Estimated by a model fitted to DFT

{"formula": "C", "sg": "Fd-3m", "case": "substitutional S on the C site in the first coordination shell of the Mn interstitial", "xc": "estimated HSE06", "energy released by the reaction S_C(0) + Mn_i(-1) → S_C–Mn_i(-1) [eV]": 3.34}
{"formula": "diamond cubic Si", "sg": "Fd-3m", "case": "interstitial Be atom and an interstitial Be atom side by side", "xc": "ML-HSE06", "binding energy (positive if they attract) (Fermi level at mid-gap) [eV]": 1.1}
{"formula": "monoclinic HfO2", "sg": "P21/c", "case": "Nb on Hf's site next to Ti on Hf's site", "xc": "ML-HSE06", "remark": "shallow levels aren't counted", "transition level above valence band (0/-1) [eV]": 4}
{"formula": "YF3", "sg": "Pnma", "case": "Pt on interstitial sites in charge state 0, orthorhombic", "xc": "ML-HSE06", "migration energy [eV]": 1.18}
{"formula": "rhombohedral LaAlO3", "case": "In_int with charge +1", "xc": "surrogate HSE06", "energy barrier for diffusion (excluding formation) [eV]": 1.04}
{"formula": "rutile GeO2", "sg": "P42/mnm", "case": "1NN complex of Ba substituting for Ge with S substituting for O", "xc": "ML-estimated HSE06", "remark": "shallow levels aren't counted", "(0/-2) level measured from the valence band maximum [eV]": 2.12}
{"formula": "zinc-blende GaSb", "sg": "F-43m", "case": "nearest-neighbour configuration of F at an interstitial site and Sc on the Ga sublattice", "xc": "surrogate HSE06", "remark": "shallow levels aren't counted", "thermodynamic +1/-1 level above the valence band [eV]": 0.07}
{"formula": "fluorite CeO2", "case": "Cl on O's site next to Se on O's site", "xc": "ML-predicted HSE06", "binding energy of the neutral pair [eV]": 0.39}
{"formula": "wurtzite AlN", "case": "nearest-neighbour configuration of Ag substituting for Al and substitutional Hf on the Al site", "xc": "surrogate HSE06", "binding energy (positive if they attract) (Fermi level at the valence band's top) [eV]": -0.13}
{"formula": "GaAs", "sg": "F-43m", "case": "Ta migration by the vacancy mechanism, zinc-blende, on Ga's site, paired with a vacancy of Ga, charge -1", "xc": "surrogate r2SCAN", "migration barrier [eV]": 2.01}
{"formula": "In0.5Ga0.5As, with In and Ga in alternate (001) planes (the real alloy is mostly random)", "case": "mobile interstitial He [+2]", "xc": "ML-predicted HSE06", "long-range migration barrier [eV]": 0.83}
{"formula": "CaF2", "case": "Ta_i with charge +2, fluorite-type", "xc": "surrogate HSE06", "long-range migration barrier [eV]": 1.97}
{"formula": "Y2O3", "sg": "Ia-3", "case": "interstitial Ar atoms with charge 0, bixbyite", "xc": "surrogate r2SCAN", "activation energy for migration [eV]": 1.26}
{"formula": "bixbyite In2O3", "sg": "Ia-3", "case": "As on O's site next to interstitial vanadium (V, which isn't a vacancy)", "xc": "estimated HSE06", "complex binding energy for As_O⁺⁵ + vanadium_i⁺³ ⇌ (As_O–vanadium_i)⁺⁸ (> 0 is attractive) [eV]": -3.07}
{"formula": "HfZrO4", "sg": "Pc", "case": "La_Hf substitutional defect adjacent to one Cr atom in an interstitial position, an ordered alloy", "xc": "ML-estimated HSE06", "pair binding energy (La_Hf(-1) + Cr_i(+2) → La_Hf–Cr_i(+1)) [eV]": 0.64}
{"formula": "α-Al2O3", "case": "Fe on Al's site next to Si on Al's site", "xc": "surrogate HSE06", "binding energy associated with Fe_Al(+2) + Si_Al(+1) → Fe_Al–Si_Al(+3) [eV]": -0.83}
{"formula": "beta-Si3N4", "sg": "P63/m", "case": "Hf atom occupying a Si site paired with Zr substituting for Si", "xc": "ML-predicted HSE06", "remark": "shallow levels aren't counted", "+1/0 charge-state transition energy above the VBM [eV]": 0.04}
{"formula": "3C-SiC", "case": "Al-on-Si substitution as a nearest neighbour of Mo on the C sublattice", "xc": "estimated HSE06", "energy gain upon Al_Si(-1) + Mo_C(+1) → Al_Si–Mo_C(0) [eV]": 0.99}
{"formula": "TiO2", "sg": "P42/mnm", "case": "migration of interstitial arsenic, rutile, charge +1", "xc": "ML-estimated r2SCAN", "migration enthalpy [eV]": 0.84}
{"formula": "zinc-blende ZnSe", "case": "Al_Zn-Cu_Zn complex", "xc": "ML-HSE06", "binding energy in the neutral charge state [eV]": 2.33}
{"formula": "bulk 2H-MoS2", "case": "interstitial Cu atom with an interstitial Ni atom as its nearest neighbour", "xc": "ML-HSE06", "remark": "shallow levels aren't counted", "+2/+1 charge-state transition energy above the VBM [eV]": 0.29}
{"formula": "alpha-quartz SiO2", "sg": "P3221", "case": "extra, interstitial O atom beside a K atom occupying a Si site", "xc": "ML-predicted HSE06", "binding energy of the -5 complex [eV]": -1.99}
{"formula": "SiGe, ordered as zinc blende (the real alloy is random)", "case": "W_Ge substitutional defect in the first coordination shell of Sc at a site normally held by Ge", "xc": "ML-predicted HSE06", "energy lowering upon pairing, Sc_Ge(-1) + W_Ge(+2) → Sc_Ge–W_Ge(+1) [eV]": 0.68}
{"formula": "zinc-blende InP", "sg": "F-43m", "case": "Cl-on-P substitution immediately neighbouring O at a site normally held by P", "xc": "ML-HSE06", "remark": "shallow levels aren't counted", "transition level below conduction band (+1/0) [eV]": 0.02}